Rough figures, taken from calculations and perturbed at random.

For Ge migration by the vacancy mechanism in Ir (Fm-3m, fcc, on Ir's site, paired with a vacancy of Ir), approximate DFT (r2SCAN) gives the formation energy of a vacancy as about 1.8 eV.
The approximate DFT (r2SCAN) result for the formation energy of a vacancy of vacancy-assisted diffusion of substitutional Au on Ti sites in hcp Ti (No. 194) is about 2.5 eV.
For vacancy-assisted diffusion of substitutional Au on Al sites in fcc Al (No. 225), the formation energy of a vacancy at the approximate DFT (r2SCAN) level of theory is 1.03 eV.
Approximate DFT (r2SCAN) puts the formation energy of a vacancy for vacancy-assisted diffusion of substitutional Re on Au sites in fcc Au (No. 225) at about 0.42 eV.
For the formation energy of a vacancy of vacancy-assisted diffusion of substitutional Cu on Ru sites in hcp Ru (No. 194), approximate DFT (r2SCAN) yields about 3.0 eV.
Modelling vacancy-assisted diffusion of substitutional Nb on Au sites in fcc Au (No. 225) with approximate DFT (r2SCAN), one finds that the formation energy of a vacancy is 0.1 eV.
We consider vanadium migration by the vacancy mechanism in Au (Fm-3m, fcc, on Au's site, paired with a vacancy of Au), for which the approximate DFT (r2SCAN) formation energy of a vacancy is about 0.27 eV.
The entry for vacancy-assisted diffusion of substitutional Co on Nb sites in bcc Nb (No. 229) records the approximate DFT (r2SCAN) formation energy of a vacancy as about 3.07 eV.
Property: formation energy of a vacancy; system: vacancy-assisted diffusion of substitutional vanadium on Ta sites in bcc Ta (No. 229); approximate DFT (r2SCAN) value: about 2.8 eV.
If approximate DFT (r2SCAN) is used for vacancy-assisted diffusion of substitutional Mo on Ta sites in bcc Ta (No. 229), the resulting formation energy of a vacancy is about 2.84 eV.
The formation energy of a vacancy for vacancy-assisted diffusion of substitutional Ta on W sites in bcc W (No. 229), according to approximate DFT (r2SCAN), is about 3.72 eV.
The formation energy of a vacancy for vacancy-assisted diffusion of substitutional Cr on Cu sites in fcc Cu (No. 225), according to approximate DFT (r2SCAN), is about 1.20 eV.
